rhombohedral TlYS<sub>2</sub> (R-3m) was studied in ML-r2SCAN+rVV10, where its formation energy from the elements equals -1.75 eV atom⁻¹.
Rb6NaZn3Cd2F18 (P1) was studied in ML-DFT (r2SCAN), where its formation energy from the elements equals -2.67 eV atom⁻¹.
Within ML-DFT (r2SCAN), Tb2B2C3 (R-3m) is found to have a formation energy from the elements of -0.54 eV atom⁻¹.
ZrTa9Ti2N9 (Cmcm) was studied in ML-DFT-PBEsol, where its formation energy from the elements equals -1.37 eV atom⁻¹.
trigonal MgGa<sub>2</sub>GeN<sub>4</sub> (P321) was studied in ML-DFT (r2SCAN), where its formation energy from the elements equals -0.63 eV atom⁻¹.
monoclinic NaBaPS<sub>4</sub> (P2<sub>1</sub>/m) was studied in ML-r2SCAN+rVV10, where its formation energy from the elements equals -1.33 eV atom⁻¹.
Within ML-r2SCAN+U, LaV(PO4)2 (C2) is found to have a formation energy from the elements of -2.98 eV atom⁻¹.
Within ML-r2SCAN+U, CaMg4V3O12 (Cc) is found to have a formation energy from the elements of -2.84 eV atom⁻¹.
Within ML-DFT (r2SCAN), tetragonal BaCo<sub>2</sub>GeAs (I4mm) is found to have a formation energy from the elements of -0.49 eV atom⁻¹.
Within ML-DFT (r2SCAN), orthorhombic Nb<sub>2</sub>As (Pnnm) is found to have a formation energy from the elements of -0.61 eV atom⁻¹.
Within ML-r2SCAN+rVV10, rhombohedral NaMo<sub>2</sub>(PO<sub>4</sub>)<sub>3</sub> (R-3c) is found to have a formation energy from the elements of -2.34 eV atom⁻¹.
Within ML-rev-vdW-DF2, triclinic NaSr<sub>33</sub>BiSe<sub>34</sub> (P1) is found to have a formation energy from the elements of -2.04 eV atom⁻¹.